Estimated by a model fitted to DFT

Formula  Functional  Remark  Result
P63/mmc Hf(0001) on Cmc21 Si2N2O(110)  ML-r2SCAN+rVV10  this method failed a lab check: work of separation  work of separation per unit area 2.77 J m⁻²
Pd₂B(101) [Pnnm] deposited on Nb₂GaC(0001) [P6₃/mmc]  ML-r2SCAN+rVV10  -  work of separation per unit area 4.61 J m⁻²
P63/mmc Hf(10-10) on R-3m CdCN2(01-12)  ML-r2SCAN+rVV10  this method failed a lab check: work of separation  work of separation per unit area 2.72 J m⁻²
Si₃N₄(0001) [P6₃/m] deposited on GaSe(0001) [P-6m2]  ML-r2SCAN+rVV10  -  work of separation per unit area 0.44 J m⁻²
PtGe(011) [Pnma] deposited on Tm(10-10) [P6₃/mmc]  ML-r2SCAN+rVV10  -  work of separation per unit area 3.97 J m⁻²
LuPd(110) [Pm-3m] deposited on Mo₃Si(100) [Pm-3n]  ML-r2SCAN+rVV10  -  work of separation per unit area 3.43 J m⁻²
AgIn₅Se₈(001) [P-42m] deposited on LiCoO₂(10-14) [R-3m]  ML-r2SCAN+rVV10  -  work of separation per unit area 0.54 J m⁻²
Pbam Ti9Se2(010) on Fm-3m Rb2PtCl6(110)  ML-r2SCAN+rVV10  this method failed a lab check: work of separation  work of separation per unit area 1.31 J m⁻²
P-3m1 Ta2C(10-10) on I4/mmm La2BiO2(101)  ML-r2SCAN+rVV10  -  work of separation per unit area 2.35 J m⁻²
LaSn₃(100) [Pm-3m] deposited on Li(100) [Im-3m]  ML-r2SCAN+rVV10  -  work of separation per unit area 1.92 J m⁻²
R-3c Zr3O(0001) on P63/mcm Mn5Ge3(10-10)  ML-r2SCAN+rVV10  -  work of separation per unit area 3.4 J m⁻²
YCo₅(0001) [P6/mmm] deposited on AlInN₂(110) [Pmc2₁] [wurtzite (10-10)]  ML-r2SCAN+rVV10  this method failed a lab check: work of separation  work of separation per unit area 2.38 J m⁻²
Sb(0001) [R-3m] deposited on ScSi(001) [Cmcm]  ML-r2SCAN+rVV10  -  work of separation per unit area 0.93 J m⁻²
Ti₆Ge₅(110) [Ibam] deposited on Ta₂Ni(101) [I4/mcm]  ML-r2SCAN+rVV10  -  work of separation per unit area 4.89 J m⁻²
BP(111)B [F-43m] deposited on ZrO₂(111) [Fm-3m]  ML-r2SCAN+rVV10  -  work of separation per unit area 1.28 J m⁻²
NbRh₃(100) [Pm-3m] deposited on ZrGe₂(021) [Cmcm]  ML-r2SCAN+rVV10  -  work of separation per unit area 3.75 J m⁻²
InF₃(01-12) [R-3c] deposited on Ba₃V₂O₈(0001) [R-3m]  ML-r2SCAN+rVV10  -  work of separation per unit area 0.39 J m⁻²
Co₂FeAl(100) [Fm-3m] deposited on Cu₂CdSnTe₄(001) [I-42m]  ML-r2SCAN+rVV10  this method failed a lab check: work of separation  work of separation per unit area 2.31 J m⁻²
ZrB₂(10-11) [P6/mmm] deposited on NdMg₂(100) [Fd-3m]  ML-r2SCAN+rVV10  -  work of separation per unit area 2.54 J m⁻²
CoSi(110) [P2₁3] deposited on ZnSnSb₂(110) [I-42d]  ML-r2SCAN+rVV10  this method failed a lab check: work of separation  work of separation per unit area 1.49 J m⁻²
FeB(210) [Pnma] deposited on BaSnO₃(100) [Pm-3m]  ML-r2SCAN+rVV10  this method failed a lab check: work of separation  work of separation per unit area 1.6 J m⁻²
YZn(111) [Pm-3m] deposited on CoSn(0001) [P6/mmm]  ML-r2SCAN+rVV10  -  work of separation per unit area 3.47 J m⁻²
Ni(001) deposited on V-terminated VB₂(0001)  ML-r2SCAN+rVV10  this method has passed no lab check, and failed one on pairs that react  interface separation energy 5.72 J m⁻²
Fm-3m YSb(100) on Pnma PbBr2(100)  ML-r2SCAN+rVV10  this method failed a lab check: work of separation  work of separation per unit area 0.71 J m⁻²